* Ag4P2Te2Y3 (#131): ML-r2SCAN interband ε2 (3 eV) 12
* Ir2MgRhRu2Yb (#186): ML-r2SCAN interband ε2 (3 eV) 16